Surrogate-model predictions

[estimated r2SCAN+rVV10] P63/mmc Tc(10-11) on Pnma YCuS2(101) (remark: this method failed a lab check: work of separation): interfacial work of separation = 2.02 J/m^2
[estimated r2SCAN+rVV10] film of kagome CoSn(0001) on cubic YB6(111): interfacial work of separation = 2.73 J/m^2
[estimated r2SCAN+rVV10] R-3m Ti5Al2C3(0001) on C2/m Sc2Si2O7(110) (remark: this method failed a lab check: work of separation): interfacial work of separation = 1.97 J/m^2
[estimated r2SCAN+rVV10] P-6m2 MoP(0001) on Pnma SrZnO2(001) (remark: this method failed a lab check: work of separation): interfacial work of separation = 2.64 J/m^2
[estimated r2SCAN+rVV10] Pm-3m LuMg(110) on Pm-3m TmTl(111): interfacial work of separation = 2.01 J/m^2
[estimated r2SCAN+rVV10] film of hexagonal Mn5Ge3(10-10) on monoclinic NbTe2(10-1): interfacial work of separation = 0.89 J/m^2
[estimated r2SCAN+rVV10] Ca(111)/Ga2O3(100) (β-gallia structure) interface (remark: this method failed a lab check: a work of adhesion's change between two substrates): interfacial work of separation = 1.31 J/m^2
[estimated r2SCAN+rVV10] film of defect chalcopyrite ZnIn2Se4(100) on rock-salt KH(100): interfacial work of separation = 0.21 J/m^2
[estimated r2SCAN+rVV10] P63mc MgTe(10-10) on P-3m1 ZrSe2(0001): interfacial work of separation = 0.25 J/m^2
[estimated r2SCAN+rVV10] film of hexagonal InGaO3(10-10) on cubic SrZrO3(100): interfacial work of separation = 1.4 J/m^2
[estimated r2SCAN+rVV10] film of L12 NbIr3(100) on tetragonal Zr5Te4(110): interfacial work of separation = 2.76 J/m^2
[estimated r2SCAN+rVV10] film of cubic TiC(100) on CsCl-type NdHg(100): interfacial work of separation = 2.29 J/m^2
[estimated r2SCAN+rVV10] film of antifluorite Ir2P(100) on CaCu5-type ThIr5(0001): interfacial work of separation = 5.25 J/m^2
[estimated r2SCAN+rVV10] film of tetragonal SrS2(112) on pyrite-type PtAs2(100): interfacial work of separation = 0.87 J/m^2
[estimated r2SCAN+rVV10] I4/mmm MoSi2(001) on P42/mnm MoO2(100): interfacial work of separation = 1.8 J/m^2
[estimated r2SCAN+rVV10] I-42d CaGeN2(110) on Cmcm InPO4(010): interfacial work of separation = 0.83 J/m^2
[estimated r2SCAN+rVV10] film of orthorhombic PtSi(011) on orthorhombic IrGe(011): interfacial work of separation = 3.51 J/m^2
[estimated r2SCAN+rVV10] film of cubic PdCu3(110) on orthorhombic ThS2(100) (remark: this method failed a lab check: work of separation): interfacial work of separation = 1.63 J/m^2
[estimated r2SCAN+rVV10] P6/mmm LaGa2(0001) on Im-3m V(110): interfacial work of separation = 3.69 J/m^2
[estimated r2SCAN+rVV10] film of bcc Li(110) on cubic KCl(100) (remark: this method failed a lab check: work of separation): interfacial work of separation = 0.2 J/m^2
[estimated r2SCAN+rVV10] film of trigonal Pr2O3(0001) on rhombohedral YOF(0001): interfacial work of separation = 1.43 J/m^2
[estimated r2SCAN+rVV10] film of bcc Nb(100) on rhombohedral Ga3PO7(11-20) (remark: this method failed a lab check: work of separation): interfacial work of separation = 3.47 J/m^2
[estimated r2SCAN+rVV10] film of cubic Yb(111) on cubic BAs(111)B (remark: this method failed a lab check: work of separation): interfacial work of separation = 2.19 J/m^2
[estimated r2SCAN+rVV10] P42/mnm RuO2(100) on P42/mnm MgH2(110) (remark: this method failed a lab check: work of separation): interfacial work of separation = 2.27 J/m^2